Estimated by a model fitted to DFT

Pt2B (0001) covered by lithium (110) / estimated r2SCAN+rVV10 / work of separation: 2.8 J/m²
tin (100) covered by CuAu3 (110) / estimated r2SCAN+rVV10 / work of separation: 1.9 J/m²
rhodium(III) sulfide (100) covered by YGe3 (010) / estimated r2SCAN+rVV10 (remark: this method failed a lab check: work of separation) / work of separation: 2.8 J/m²
magnesium iodide (0001) covered by trigonal lanthanum oxide (01-11) / estimated r2SCAN+rVV10 / work of separation: 0.3 J/m²
R-3m NaN3(01-12) on F-43m AlP(100) / estimated r2SCAN+rVV10 / work of separation: 0.6 J/m²
ScPtSb (100) covered by cubic cadmium selenide (110) / estimated r2SCAN+rVV10 / work of separation: 0.9 J/m²
SrZn2P2 (0001) covered by tetragonal lead titanate (100) / estimated r2SCAN+rVV10 / work of separation: 0.9 J/m²
lead (111)/niobium monoxide-type niobium monoxide (110) / estimated r2SCAN+rVV10 (remark: this method has passed no lab check, and failed one on pairs that react) / work of separation: 1.8 J/m²
yttrium monosilicide (010) covered by molybdenum disilicide (101) / estimated r2SCAN+rVV10 / work of separation: 2.8 J/m²
titanium disilicide (111) [Fddd] covered by chromium aluminum carbide (0001) / estimated r2SCAN+rVV10 / work of separation: 4.2 J/m²
cubic germanium telluride (100) covered by Ba2ZrO4 (001) / estimated r2SCAN+rVV10 / work of separation: 0.9 J/m²
BaAgSb (0001) covered by RbSmS2 (0001) / estimated r2SCAN+rVV10 / work of separation: 0.9 J/m²